Neural-network predictions:

Calculations on ordered Ta0.5Nb2.5Sn in P4/mmm with ML-r2SCAN yield a predicted electronic band gap of 0.0 eV. Calculations on PaHfC2 in Fd-3m with ML-r2SCAN yield a predicted electronic band gap of 0.0 eV. Calculations on the HoS (100)/Rb2PtS2 (001) contact with ML-r2SCAN+rVV10 with HSE06 band edges (remark: this method failed a lab check; 4f levels left out) yield an n-type Schottky barrier of 1.2 eV. Calculations on amorphous Si0.44Y0.39Lu0.17O1.028N0.462 with ML-r2SCAN with HSE06's shift (remark: a learned potential made the glass; this method failed a lab check) yield a predicted band gap energy by the Tauc method of 4.4 eV. With ML-r2SCAN, we obtain for the (201) Y3Ag4Pb surface in P4/mmm an electron work function of 3.5 eV. With ML-r2SCAN0, we obtain for Ba2SiO4 in Cmc21 an ε_inf of 3.0. With ML-r2SCAN with HSE06's shift, we obtain for amorphous P4Se93S3 (remark: a learned potential made the glass; this method failed a lab check) a predicted band gap energy by the Tauc method of 1.5 eV. With ML-r2SCAN, we obtain for a stack with a mixed oxide of aluminum (50%) and lithium (50%) between amorphous SiO2 and amorphous HfO2 (remark: a learned potential made the glass; this method failed a lab check; the HfO2 is largely crystalline) a ΔV_T of -0.51 V. With ML-HSE06 + SOC, we obtain for the Ga0.5Al0.5Sb/Zn0.3125Mg0.6875Se0.3125Te0.6875 interface on GaSb(001) (remark: this method failed a lab check) a ΔE_c (second layer relative to the first layer) of 0.0 eV. Calculations on RbMnP in P4_2nm (for T = 300 K) with ML-r2SCAN+rVV10 yield a lattice thermal conductivity without isotope scattering of 5 W/m·K. Calculations on Cu on Sb's site in Cu3BiSbAu3S8 in R-3c (in the growth that favours it most) with ML-r2SCAN with HSE06 band edges (remark: further charges may be stable) yield a defect formation energy with E_F halfway between the VBM and CBM of 0.9 eV. With an ML model of a dielectric-dependent hybrid + SOC, we obtain for BaTiO3/NaTa0.5Sb0.5O3 on SrTiO3(001) (remark: this method failed a lab check) a ΔE_c (second layer relative to the first layer) of 1.1 eV. Calculations on Cu2ZnO3 in Pmmn (at 300 K) with ML-r2SCAN yield a lattice thermal conductivity without isotope scattering of 11 W/m·K. With ML-r2SCAN+rVV10, we obtain for monolayer ZrNCl on RhTe2 an unrelaxed interfacial cleavage energy of 0.2 J/m². With ML-HSEsol, we obtain for Al27NGa26 in F-43m a formation energy from the elements of 0.0 eV per atom. With ML-r2SCAN+rVV10, we obtain for Al2NbSbO8 in Imm2 a modulus of rigidity (G) of 125 GPa. Calculations on the (001) HoMoO4Cl surface in C2/m (from the bulk band edges) with ML-r2SCAN (remark: 4f levels left out) yield a valence band maximum below the vacuum level of 8.5 eV. Calculations on a neutral Sc vacancy in Sc2WCo3Si4 in C222 (Sc-rich) with ML-r2SCAN yield an energy of formation of 4.4 eV. Calculations on amorphous Si87Mg13 oxynitride with 42% N with ML-r2SCAN+rVV10 (remark: a learned potential made the glass) yield a formation energy per atom of -2.1 eV per atom. With ML-r2SCAN+rVV10, we obtain for a TiTc (100)/Bi2OS2 (001) junction (remark: this method failed a lab check) a work of interfacial separation of 3.3 J/m². Calculations on Ni2GeMoPW in Pnma with ML-r2SCAN yield a predicted electronic band gap of 0.0 eV. With ML-r2SCAN, without spin-orbit coupling, over all directions, we obtain for CdSnPO4 in P-1 an average electron effective mass of 0.9 m0. Calculations on Cu alloyed with Hf (T = 450 K) with ML-r2SCAN yield an intergranular segregation free energy of -0.9 eV. Calculations on Mg on Hg's site in HgBe2Se3 in Fdd2 with ML-HSE06 (remark: further charges may be stable) yield a donor level (+/0) above E_v of 0.0 eV.